Machine-learning estimates, not calculations

Calculations on cubic La(100) grown on cubic LiCl(100) with estimated r²SCAN+rVV10 (remark: this method failed a lab check: work of separation) yield an interfacial work of separation of 0.51 J m⁻².

Calculations on cubic Laves phase YNi2(111) grown on CsCl-type HoRh(110) with estimated r²SCAN+rVV10 yield an interfacial work of separation of 2.73 J m⁻².

With estimated r²SCAN+rVV10, we obtain for R-3c Ni3C(01-12) on C2/m NbSb2(001) an interfacial work of separation of 3.68 J m⁻².

Calculations on tetragonal Ni3P(101) grown on hexagonal C(0001) with estimated r²SCAN+rVV10 yield an interfacial work of separation of 0.64 J m⁻².

With estimated r²SCAN+rVV10, we obtain for cubic NbC(100) grown on half-Heusler DyNiSb(100) (remark: this method failed a lab check: work of separation) an interfacial work of separation of 2.02 J m⁻².

With estimated r²SCAN+rVV10, we obtain for P6/mmm LaGa2(10-11) on Im-3m Fe(100) an interfacial work of separation of 2.8 J m⁻².

With estimated r²SCAN+rVV10, we obtain for CuAu-I-type MnPt(101) grown on α-GaF3(0001) (remark: this method failed a lab check: work of separation) an interfacial work of separation of 1.21 J m⁻².

Calculations on body-centered cubic Nb(111) grown on orthorhombic Rb2Se3(110) with estimated r²SCAN+rVV10 (remark: this method failed a lab check: work of separation) yield an interfacial work of separation of 2.87 J m⁻².

With estimated r²SCAN+rVV10, we obtain for L21 Co2MnSn(110) grown on hexagonal NbB2(10-11) an interfacial work of separation of 3.5 J m⁻².

Calculations on tetragonal TaRu(111) grown on half-Heusler LiAlSi(100) with estimated r²SCAN+rVV10 (remark: this method failed a lab check: work of separation) yield an interfacial work of separation of 4.07 J m⁻².

Calculations on tetragonal HfSiS(001) grown on tetragonal TiAl(101) with estimated r²SCAN+rVV10 yield an interfacial work of separation of 1.67 J m⁻².

Calculations on hexagonal Mg(10-11) grown on HfO2(011) [Pbca] with estimated r²SCAN+rVV10 (remark: this method failed a lab check: work of separation) yield an interfacial work of separation of 1.49 J m⁻².

With estimated r²SCAN+rVV10, we obtain for Pm-3m LaPd3(110) on P6/mmm BaAg5(0001) an interfacial work of separation of 2.52 J m⁻².

With estimated r²SCAN+rVV10, we obtain for high-temperature hexagonal BaAl2O4(10-10) grown on rhombohedral CdCl2(0001) an interfacial work of separation of 0.28 J m⁻².

With estimated r²SCAN+rVV10, we obtain for P4/mmm TiAl(101) on I4/mmm Mn2Au(001) an interfacial work of separation of 3.26 J m⁻².

With estimated r²SCAN+rVV10, we obtain for hexagonal MoSe2(0001) grown on wurtzite-derived Mg2PN3(100) an interfacial work of separation of 0.45 J m⁻².